| Compound | Space group | System | Functional | Remark | Result |
|---|---|---|---|---|---|
| NaRbBi2Br8 | I-4m2 | - | ML-r2SCAN+rVV10 shifted to the HSE06 gap | - | nc(589 nm) 2.20 |
| Cu3 Ga2 O8 Zr1 | P4/nmm | - | ML-r²SCAN | - | θCW -95 K |
| O4 Sb1 Y5 | Immm | - | ML-r²SCAN | - | elastic stiffness constant C12 65 GPa |
| Ga1 Sr4 Zn2 | R-3m | - | ML-r²SCAN | - | universal elastic anisotropy index 0.264 |
| Br6 K2 Po1 | Fm-3m | - | ML-r2SCAN+rVV10 | - | lateral contraction ratio ν 0.292 |
| K1 Mo1 O8 Tl3 W1 | P-3m1 | - | ML-r²SCAN | - | energy spacing of the two uppermost valence bands 0.420 eV |
| Ge1 Nb1 Sc1 Se6 | P42nm | - | ML-r²SCAN | - | hole effective mass including the polaron correction 0.79 m₀ |
| Li2Ga2CuPd5F21 | P-31c | - | ML-r²SCAN | - | characteristic Debye temperature Θ 351 K |
| Al2 Ba1 Rh2 | I4/mmm | - | ML-r²SCAN | - | total DOS at the Fermi energy 0.313 per eV per atom |
| Ba2 Nb9 O32 Ta5 W1 | P1 | - | ML-HSE06 | - | predicted smallest direct gap 1.03 eV |
| Ca3 Mg1 O9 Sb2 | P21/c | - | ML-HSE06 | - | electronic dipole polarizability 19.3 Å³ per formula unit |
| C2 In6 Mg5 N3 Sc9 | R3m | - | ML-r²SCAN | - | 450 nm reflectance 48.5 % |
| Bi2 Ca1 Cd1 | P4/nmm | - | ML-r2SCAN+rVV10 | - | 633 nm reflectance 44.4 % |
| Ca1 Cu3 Ga2 | Cmcm | - | ML-r²SCAN | - | unscreened Drude plasma frequency ħω_p 4.41 eV |
| Co5 Fe2 Ga1 | P4/mmm | - | ML-r²SCAN | - | Fermi velocity vF (rms) 5.49 ×10⁵ m/s |
| tungstia | P-1 | H_i defect, in the growth regime where the defect forms most readily | ML-r2SCAN with HSE06 band edges | further charges may be stable | E_f(q = +1, EF = E_VBM) -2.42 eV |
| Mg2 Sn3 Sr2 | Cmmm | - | ML-r²SCAN | - | ρλ 33.5 ×10⁻¹⁶ Ω m² |
| Mn1 O6 W1 Zn2 | C2/c | - | ML-r2SCAN+U | - | phonon free energy at 600 K -56 meV atom⁻¹ |
| Ir1 Mg1 Ni1 Zn1 | F-43m | - | ML-r²SCAN | - | unscreened Drude plasma frequency ħω_p 5.84 eV |
| Ba1 S4 Y2 | Pnma | - | ML-r2SCAN+rVV10 and r2SCAN | - | electron-polaron mass m_pol 0.71 m₀ |
| TiB2 | P6/mmm | - | ML-r²SCAN | - | ε2^inter(5 eV) 8.7 |
| ScNb5Al3Te8S2 | R3m | - | ML-r2SCAN+rVV10 | - | cohesive energy per atom 4.77 eV atom⁻¹ |
| Mg1 Ni6 Si4 | R-3m | - | ML-r²SCAN | - | magnon bandwidth W 175 meV |
| Ag1 F6 Os1 | R-3 | - | ML-r²SCAN | - | cohesive energy per atom 3.87 eV atom⁻¹ |
| Ca4 Ir2 Ru1 | P3m1 | - | ML-r²SCAN | - | phonon free energy at 600 K -186 meV atom⁻¹ |
| B2 Ga1 Ta3 | P63/mmc | - | ML-r²SCAN | - | universal elastic anisotropy index 0.180 |
| YGa2Cu10 | P4 | - | ML-r²SCAN | - | real permittivity ε′ at 633 nm -13.4 |
| junction between SiGe (Ge content 62.5%) and SnGe (Ge content 59.375%), coherently strained to (001)-oriented Si | - | - | ML-HSE06 + spin-orbit coupling | - | predicted Eg(Sn0.40625Ge0.59375) 0.209 eV |
| Ag1 Nb1 Ni1 | I4/mmm | - | ML-r²SCAN | - | Fermi-level spin polarization 4 % |
| Ag2 In4 Ir1 Pt16 Rh5 | P3m1 | - | ML-r²SCAN | - | average imaginary part of the interband relative permittivity (800–2500 nm) 64.3 |
| Ag1 Ni2 S4 V1 | P-42m | - | ML-r²SCAN | - | phonon free energy at 100 K 36.5 meV atom⁻¹ |
| Gd1 K2 S4 Sc1 | P2/m | - | ML-r2SCAN+rVV10 shifted to the HSE06 gap | - | optical absorption coefficient for vertical transitions at a wavelength of 589 nm 0.0 per μm |